Surrogate-model predictions

According to surrogate HSE06 hybrid DFT, P on C's site next to Te on Si's site in 4H-SiC in P63mc has a complex binding energy (Fermi energy at mid-gap, energy released on pairing) of -1.16 eV.

At the ML-estimated HSE06 hybrid DFT level, a F_O-Mn_i pair in monoclinic gallia shows a complex binding energy (F_O[1+] + Mn_i[2+] → (F_O-Mn_i)[3+], energy released on pairing) of -0.84 eV.

At the surrogate HSE06 hybrid DFT level, Li on In's site next to interstitial H in bixbyite In2O3 in Ia-3 shows a complex binding energy (Li_In[0] + H_i[1+] → (Li_In-H_i)[1+], energy released on pairing) of 0.89 eV.

According to ML-estimated HSE06 hybrid DFT, a Ni_Ga-S_P pair in zinc-blende gallium monophosphide has a complex binding energy (Ni_Ga[1-] + S_P[1+] → (Ni_Ga-S_P)[0], energy released on pairing) of 0.64 eV.

According to estimated HSE06 hybrid DFT, a Zn_O-Be_i pair in wurtzite zinc monoxide in P63mc, No. 186 has a complex binding energy (neutral pair from neutral constituents, energy released on pairing) of 0.91 eV.

At the ML-estimated HSE06 hybrid DFT level, a Sr_Al-V_O pair in θ-aluminium oxide in C2/m, No. 12 shows a complex binding energy (neutral pair from neutral constituents, energy released on pairing) of 3.96 eV.

At the ML-estimated HSE06 hybrid DFT level, a Bi_Ge-O_i pair in diamond-cubic germanium in Fd-3m, No. 227 shows a complex binding energy (neutral pair from neutral constituents, energy released on pairing) of 0.01 eV.

According to surrogate HSE06 hybrid DFT, C on N's site next to Cl on N's site in wurtzite AlN in P63mc has a complex binding energy (C_N[1-] + Cl_N[2+] → (C_N-Cl_N)[1+], energy released on pairing) of 1.23 eV.

At the ML-estimated HSE06 hybrid DFT level, N on As's site next to Zr on Al's site in zinc-blende AlAs in F-43m shows a complex binding energy (N_As[0] + Zr_Al[1-] → (N_As-Zr_Al)[1-], energy released on pairing) of 0.81 eV.

At the ML-HSE06 hybrid DFT level, an Al_Ga-Sn_Ga pair in zinc-blende gallium monoarsenide in F-43m, No. 216 shows a complex binding energy (Al_Ga[0] + Sn_Ga[1+] → (Al_Ga-Sn_Ga)[1+], energy released on pairing) of -0.01 eV.

At the estimated HSE06 hybrid DFT level, a Ge_Sn-K_Sn pair in alpha-tin(II) oxide shows a complex binding energy (Fermi energy at mid-gap, energy released on pairing) of 0.15 eV.

At the ML-HSE06 hybrid DFT level, a P_Si-Zr_Si pair in β-trisilicon tetranitride shows a complex binding energy (Fermi energy at mid-gap, energy released on pairing) of 0.28 eV.